monoclinic SnZnZrLi₂O₅ (P2₁/m) was studied in ML-r2SCAN+rVV10 shifted to the HSE06 gap, where its predicted onset above band gap equals 0.48 eV.
Cu2Pd8Ge (Immm) was studied in ML-DFT (r2SCAN), where its rms Fermi velocity equals 4.0 ×10⁵ m/s.
Within ML-r2SCAN+rVV10, Pd(001)/N-terminated Ta₂N(0001) (ε-Fe2N structure) (remark: this method failed a lab check) is found to have a contact angle of 79 degrees.
Within ML-r2SCAN+rVV10, tetragonal BiAl₂Sb (P4̄m2) is found to have an elastic constant (C66) of 21 GPa.
Fd-3m CoCr2O4(100) on P4/nmm LaOBr(001) was studied in ML-r2SCAN+rVV10, where its interface dipole equals 0.3 eV.
monoclinic Cu₂CeRb₂Se₄ (C2/m) was studied in ML-DFT (r2SCAN), where its electron density of states mass equals 26 m_e.
Within ML-r2SCAN shifted to the HSE06 gap, orthorhombic Ag₄Ta₁₂K₂Te₁₁Se₂₂ (Imma) is found to have a direct absorption at 589 nm of 15 per μm.
Within ML-DFT (r2SCAN), BiPS4 (R3) is found to have a strongest infrared line of 541 cm-1.
Within ML-r2SCAN+rVV10 and r2SCAN, GeAs4Te7 (P-3m1) is found to have a hole polaron mass of 0.17 m_e.
monoclinic Tl₆ZrSeF₁₄ (Cm) was studied in ML-DFT (r2SCAN), where its density equals 6.9 g/cm³.
Within ML-DFT (r2SCAN), rhombohedral InCo₈Sc₃ (R3m) is found to have a spin polarisation at Fermi level of -56 %.
monoclinic Ru₂NbP₁₂ (C2/c) was studied in ML-DFT (r2SCAN), where its interband ε2 (2 eV) equals 12.
Ba2PtCu3Sn4 (P-4m2) was studied in ML-DFT (r2SCAN), where its lowest plasma frequency equals 2.8 eV.
Within ML-r2SCAN + spin-orbit coupling, Y6PtCl10 (P-1) is found to have a valence spin splitting coefficient α of 0.000 eV Å.
Within ML-r2SCAN+rVV10, monoclinic RuSbAs (C2/m) is found to have a states at Fermi level with spin-orbit coupling of 0.16 per eV per atom.
BiGa2O5 (P4/nmm) was studied in ML-r2SCAN+rVV10, where its longitudinal sound speed equals 5.5 km/s.